triclinic Ta4Mg7CaN12 in P-1, Si_{N} defect
functional: an ML model of the study of a defect (r2SCAN, against HSE06's band edges)
remark: further charges may be stable
E_form (mid-gap Fermi level, growth conditions favoring the defect): 4.4 eV

rhombohedral O4AgAu5 in R3m
functional: ML-r²SCAN
unscreened plasma frequency: 2.1 eV

monoclinic InAlK4I4Cl4 in Cc, (010)-oriented surface, from the bulk band edges
functional: ML-HSE
ionization energy: 5.6 eV

amorphous bismuth zirconium oxide (Zr/(Bi+Zr) = 0.07)
functional: ML-r2SCAN+rVV10
remark: a learned potential made the glass
E-modulus: 43 GPa

bcc Cr, germanium dissolved at low concentration
functional: ML-r²SCAN
ΔH_sol (elemental solute reference): 0.0 eV

junction between Ga0.8125In0.1875As and Al0.25In0.75P on GaP(001)
functional: ML-HSE06+SOC
remark: this method failed a lab check
barrier height for electrons going from In0.1875Ga0.8125As to In0.75Al0.25P: 0.0 eV

tetragonal SnRaLi2S4 in I-42m
functional: ML-r²SCAN
enthalpy of formation: -1.4 eV/atom

hexagonal Pt13Ru2Sn2Ni3 in P6_3/mmc, (10-10)-oriented surface
functional: ML-RPBE
Ead of O using RPBE: 1.0 eV

monoclinic PoTe2O6 in P2_1/c, temperature: 300
functional: ML-r2SCAN+rVV10
isotopically pure average lattice thermal conductivity at room temperature (r2SCAN, BTE): 1.7 W/(m K)

RuRh3Be16Au4 in P-43m
functional: ML-r²SCAN
ρ(300 K): 20 μΩ cm

amorphous Si-Al-Ti-O-N (cation ratio Si:Al:Ti = 87:11:2, N/(N+O) = 0.24)
functional: ML-r²SCAN
remark: a learned potential made the glass
form. energy: -2.4 eV/atom

Zr0.3Ti0.7Se2/4H-SiC stack
functional: ML-r2SCAN with hybrid band edges
remark: a learned potential made the glass; this method failed a lab check
conduction band offset (Ti0.7Zr0.3Se2 relative to 4H-SiC): 0.1 eV

film of B2 HoRh(100) on rhombohedral germanium telluride (11-20)
functional: ML-r2SCAN+rVV10
remark: this method failed a lab check
work of separation (WoS): 3.0 J/m2

amorphous TiTaSiOx (Ti:Ta:Si = 62:22:16)
functional: ML-r²SCAN
remark: a learned potential made the glass
form. energy: -2.8 eV/atom

orthorhombic Hg3Cu2Sb2S7 in Aea2, pair of Sb_S and S_Sb antisite defects, charge: 0
functional: ML-r2SCAN+rVV10
total energy change on exchanging the positions of two nearby atoms: 1.7 eV

CuGa2AsO2 in Cc
functional: ML-r²SCAN
hole effective mass: 1.1 m₀